Estimated by a model fitted to DFT

Crystal; Method; Remark; Result
Pnma SrNbO3(010) on P42/mnm TiO2(100); surrogate r2SCAN+rVV10; this method failed a lab check: work of separation; work of separation per unit area 1.6 J m-2
cubic Cs2PbCl6(100)/cubic RbCl(100) junction; surrogate r2SCAN+rVV10; -; work of separation per unit area 0.14 J m-2
P63/mcm Zr5Ge3(0001) on Fm-3m YSe(100); surrogate r2SCAN+rVV10; -; work of separation per unit area 1.71 J m-2
tetragonal MoSi2(101)/cubic Y2O3(110) junction; surrogate r2SCAN+rVV10; this method failed a lab check: work of separation; work of separation per unit area 1.37 J m-2
orthorhombic YSi(001)/tetragonal Bi2O2Se(112) junction; surrogate r2SCAN+rVV10; this method failed a lab check: work of separation; work of separation per unit area 2.02 J m-2
Sn(100) on NiGe(111) (MnP structure); surrogate r2SCAN+rVV10; this method has passed no lab check, and failed one on pairs that react; interface separation energy 1.35 J m-2
trigonal PtTe2(0001)/W(111) [Im-3m] junction; surrogate r2SCAN+rVV10; -; work of separation per unit area 2.15 J m-2
orthorhombic HfTe5(010)/cubic CdF2(111) junction; surrogate r2SCAN+rVV10; this method failed a lab check: work of separation; work of separation per unit area 0.29 J m-2
orthorhombic W2C(101)/hexagonal Tl(0001) junction; surrogate r2SCAN+rVV10; -; work of separation per unit area 2.24 J m-2
cubic ZrMo2(111)/trigonal SnS2(0001) junction; surrogate r2SCAN+rVV10; this method failed a lab check: work of separation; work of separation per unit area 3.64 J m-2
rhombohedral Ti8C5(01-15)/4H SiC(10-10) junction; surrogate r2SCAN+rVV10; this method failed a lab check: work of separation; work of separation per unit area 4.57 J m-2
CuZn(110)/Ti2N(110) interface; surrogate r2SCAN+rVV10; this method has passed no lab check, and failed one on pairs that react; interface separation energy 2.89 J m-2